* LuAsSe4 (space group I41/amd), Mn-on-As substitution (MnAs): ML-DD-RSH-CAM (remark: further charges may be stable) (+/0) defect level above the top of the valence band 0.06 eV
* vanadium(110) on top of tin dioxide (100): ML-r2SCAN+rVV10 with HSE06 band edges n-type barrier height -0.48 eV
* InAs0.5625P0.4375/In0.3125Ga0.6875Sb on GaSb(110): ML-HSE06 with spin–orbit coupling (remark: this method failed a lab check) hole barrier from InAs0.5625P0.4375 into In0.3125Ga0.6875Sb -0.85 eV
* amorphous (Ta2O5)0.449(ZrO2)0.551: ML-r2SCAN+rVV10 (remark: a learned potential made the glass) density (d) 6.99 g/cm3
* W3Te2Se4 (space group P-6m2), interstitial Mg: ML-r2SCAN+rVV10 with HSE06 band edges (remark: further charges may be stable) (+/0) defect level above the top of the valence band 1.04 eV
* P-3m1 MgBr2(0001) on P213 ZrOS(100): ML-r2SCAN+rVV10 with HSE06 band edges hole barrier from MgBr2 into ZrOS -2.63 eV
* In5Dy3O12 (space group Ia-3d): ML-HSEsol (remark: 4f levels left out) estimated band gap 3.48 eV
* amorphous Bi45Ge35Si20: ML-DFT (r2SCAN) (remark: a learned potential made the glass) εs 26.9
* BaMo6S8 (space group R-3), (11-20) surface: ML-DFT (r2SCAN) meta-GGA (r2SCAN) adsorption energy for *O 0.29 eV
* Mn4CrBiS6 (space group P1): ML-DFT (r2SCAN) ΔEf -0.86 eV atom⁻¹
* amorphous (SiO2)0.562(TiO2)0.315(Ta2O5)0.124: an ML model of a learned potential mass per unit volume 3.66 g/cm3
* orthorhombic Cu2SnTe3(010)/rhombohedral yttrium oxyfluoride (0001) contact: ML-r2SCAN+rVV10 with HSE06 band edges (remark: this method failed a lab check) n-type barrier height 3.67 eV
* CsH2PO2 (space group Pnma): ML-DFT (r2SCAN) bulk modulus K 12.2 GPa
* NaSi4Te5 (space group Immm), (011) surface: ML-r2SCAN+rVV10 γ_surf 0.26 J m⁻²
* HfZn2/silicon(111) Schottky contact, with Li segregated at the interface: ML-r2SCAN with HSE06 band edges (remark: this method failed a lab check) n-type barrier height 0.35 eV
* Mg3Os on amorphous ZrO2: ML-DFT (r2SCAN) (remark: a learned potential made the glass; this method failed a lab check) effective gate work function φm,eff 3.51 eV